Estimated by a model fitted to DFT

A Hf-for-Y substitution paired with the vanadium interstitial in C-type yttrium oxide was studied in ML-predicted HSE06, where its binding energy Eb (Fermi energy at the conduction band edge, isolated defects minus complex) equals 0.55 eV.

Within surrogate HSE06, the O_{Ge}-Te_{O} associate in rutile germanium dioxide (P4_2/mnm) is found to have a binding energy Eb (O_{Ge}[2+] + Te_{O}[2+] → (O_{Ge}–Te_{O})[4+], isolated defects minus complex) of 2.22 eV.

The Cu_{i}-K_{i} associate in InP (indium phosphide) was studied in ML-predicted HSE06, where its binding energy Eb (Cu_{i}[+] + K_{i}[+] → (Cu_{i}–K_{i})[2+], isolated defects minus complex) equals -0.19 eV.

Within ML-estimated HSE06, a substitutional Zn dopant paired with the vanadium interstitial in Si (silicon) is found to have a binding energy Eb (Zn_{Si}[−] + vanadium_{i}[+] → (Zn_{Si}–vanadium_{i})[0], isolated defects minus complex) of 1.96 eV.

The C_{P}-Te_{P} associate in GaP (gallium phosphide) was studied in ML-predicted HSE06, where its binding energy Eb (neutral pair from neutral constituents, isolated defects minus complex) equals 2.7 eV.

Within ML-HSE06, the Ag_{Hf}-La_{Hf} associate in HfZrO4 (HZO) (Pc) (an ordered alloy) is found to have a binding energy Eb (Fermi energy at mid-gap, isolated defects minus complex) of -0.23 eV.

Within estimated HSE06, the Li_{Ga}-Na_{i} associate in GaAs (gallium arsenide) is found to have a binding energy Eb (Li_{Ga}[2−] + Na_{i}[+] → (Li_{Ga}–Na_{i})[−], isolated defects minus complex) of 0.89 eV.

The Cr_{i}-K_{i} associate in monoclinic zirconia was studied in ML-estimated HSE06, where its binding energy Eb (Fermi energy at the conduction band edge, isolated defects minus complex) equals 0.51 eV.

Within ML-estimated HSE06, the Mg_{Si}-V_{Si} associate in zincblende GeSi (an ordered alloy) is found to have a binding energy Eb (Fermi energy at the valence band edge, isolated defects minus complex) of 0.98 eV.

Within ML-predicted HSE06, an Ag-for-Sn substitution paired with the vanadium interstitial in rutile tin dioxide is found to have a binding energy Eb (Ag_{Sn}[3−] + vanadium_{i}[2+] → (Ag_{Sn}–vanadium_{i})[−], isolated defects minus complex) of 3.59 eV.

The La_{Ga}-Sc_{Ga} associate in GaN (gallium nitride) was studied in ML-estimated HSE06, where its binding energy Eb (La_{Ga}[0] + Sc_{Ga}[0] → (La_{Ga}–Sc_{Ga})[0], isolated defects minus complex) equals 0.03 eV.

The Cl_{Si}-F_{C} associate in 4H-silicon carbide was studied in surrogate HSE06, where its binding energy Eb (Cl_{Si}[+] + F_{C}[+] → (Cl_{Si}–F_{C})[2+], isolated defects minus complex) equals 2.29 eV.

Within surrogate HSE06, the Re_{W}-Se_{S} associate in 2H-tungsten disulfide is found to have a binding energy Eb (Re_{W}[−] + Se_{S}[0] → (Re_{W}–Se_{S})[−], isolated defects minus complex) of -0.1 eV.

Within surrogate HSE06, the N_{O}-N_{i} associate in ZnO (zinc oxide) is found to have a binding energy Eb (N_{O}[−] + N_{i}[0] → (N_{O}–N_{i})[−], isolated defects minus complex) of 0.39 eV.

Within estimated HSE06, a Mg-for-Ga substitution paired with the vanadium interstitial in beta-gallium oxide (C2/m) is found to have a binding energy Eb (neutral pair from neutral constituents, isolated defects minus complex) of 3.85 eV.

Within ML-estimated HSE06, the Fe_{Sr}-Zr_{Ti} associate in tetragonal strontium titanate is found to have a binding energy Eb (Fe_{Sr}[0] + Zr_{Ti}[0] → (Fe_{Sr}–Zr_{Ti})[0], isolated defects minus complex) of 0 eV.

Within ML-predicted HSE06, the N_{O}-N_{O} associate in monoclinic hafnium oxide is found to have a binding energy Eb (N_{O}[2+] + N_{O}[2+] → (N_{O}–N_{O})[4+], isolated defects minus complex) of 2.91 eV.

Cd on Al's site next to Sn on Al's site in α-Al2O3 (R-3c) was studied in estimated HSE06, where its binding energy Eb (Fermi energy at the conduction band edge, isolated defects minus complex) equals -0.22 eV.

Within ML-estimated HSE06, the C_{N}-Mn_{B} associate in hexagonal boron nitride is found to have a binding energy Eb (C_{N}[−] + Mn_{B}[0] → (C_{N}–Mn_{B})[−], isolated defects minus complex) of 0.84 eV.

The C_{O}-Mo_{Sc} associate in bixbyite scandium oxide was studied in surrogate HSE06, where its binding energy Eb (C_{O}[2−] + Mo_{Sc}[−] → (C_{O}–Mo_{Sc})[3−], isolated defects minus complex) equals 0.46 eV.

N on O's site next to P on O's site in MgO (Fm-3m) was studied in surrogate HSE06, where its binding energy Eb (neutral pair from neutral constituents, isolated defects minus complex) equals 1.45 eV.

Within ML-HSE06, the Fe_{i}-N_{i} associate in AlN (aluminum nitride) is found to have a binding energy Eb (Fe_{i}[+] + N_{i}[+] → (Fe_{i}–N_{i})[2+], isolated defects minus complex) of 0.51 eV.

Within ML-predicted HSE06, the Zn_{Ge}-Zn_{Ge} associate in Ge (germanium) is found to have a binding energy Eb (Fermi energy at the conduction band edge, isolated defects minus complex) of -1.45 eV.

Within ML-HSE06, the K_{i}-O_{i} associate in beta-silicon nitride is found to have a binding energy Eb (K_{i}[+] + O_{i}[2−] → (K_{i}–O_{i})[−], isolated defects minus complex) of 2.04 eV.

The Al_{Cd}-In_{Cd} associate in CdTe (cadmium telluride) was studied in estimated HSE06, where its binding energy Eb (Al_{Cd}[+] + In_{Cd}[+] → (Al_{Cd}–In_{Cd})[2+], isolated defects minus complex) equals -0.21 eV.

Within ML-estimated HSE06, the Cd_{In}-W_{In} associate in bixbyite indium oxide is found to have a binding energy Eb (Cd_{In}[−] + W_{In}[3+] → (Cd_{In}–W_{In})[2+], isolated defects minus complex) of 1.37 eV.

Within ML-predicted HSE06, the In_{Mo}-Re_{Mo} associate in 2H-molybdenum disulfide is found to have a binding energy Eb (Fermi energy at mid-gap, isolated defects minus complex) of 0.86 eV.

Be on C's site next to Be on C's site in C (Fd-3m) was studied in ML-predicted HSE06, where its binding energy Eb (Be_{C}[−] + Be_{C}[0] → (Be_{C}–Be_{C})[−], isolated defects minus complex) equals 3.39 eV.

Within ML-predicted HSE06, the Si_{Hf}-Cu_{i} associate in HfSiO4 (hafnium silicate) (I4_1/amd) is found to have a binding energy Eb (Si_{Hf}[2−] + Cu_{i}[+] → (Si_{Hf}–Cu_{i})[−], isolated defects minus complex) of 3.06 eV.

As on O's site next to C on La's site in hexagonal La2O3 (P-3m1) was studied in surrogate HSE06, where its binding energy Eb (neutral pair from neutral constituents, isolated defects minus complex) equals 4.44 eV.

Within surrogate HSE06, the Sn_{La}-Co_{i} associate in rhombohedral lanthanum aluminate is found to have a binding energy Eb (neutral pair from neutral constituents, isolated defects minus complex) of 1.72 eV.

Within ML-estimated HSE06, La on Be's site next to Li on Be's site in wurtzite BeO (P63mc) is found to have a binding energy Eb (neutral pair from neutral constituents, isolated defects minus complex) of 8.26 eV.